Learned estimates of DFT results for known or invented materials.

[ML-DFT (r2SCAN)] CaPd5Zn2 [Immm]: D(EF) = 0.305 per eV per atom
[ML-r²SCAN+rVV10] La3IrS2 [Cm]: D(EF) = 0.597 per eV per atom
[ML-DFT (r2SCAN)] BaCuGaP2 [Pmc21]: D(EF) = 0.0291 per eV per atom
[ML-DFT (r2SCAN)] Ti2NiMo2CuAl2 [P-4m2]: D(EF) = 0.556 per eV per atom
[ML-DFT (r2SCAN)] Au2Ga3Fe [P-4m2]: D(EF) = 0.388 per eV per atom
[ML-r²SCAN+rVV10] Hf2NbTe4 [C2/m]: D(EF) = 0.379 per eV per atom
[ML-DFT (r2SCAN)] Ba2CaLa3Y6Sn16Pd12 [P-4m2]: D(EF) = 0.425 per eV per atom
[ML-DFT (r2SCAN)] HfNb3As4 [P3m1]: D(EF) = 0.404 per eV per atom
[ML-r²SCAN+rVV10] Tm9I2 [P21/m]: D(EF) = 0.71 per eV per atom
[ML-DFT (r2SCAN)] Cu3Sb2Ge [P-3m1]: D(EF) = 0.371 per eV per atom
[ML-DFT (r2SCAN)] Sb3Te2Pd9Se3 [C2/m]: D(EF) = 0.426 per eV per atom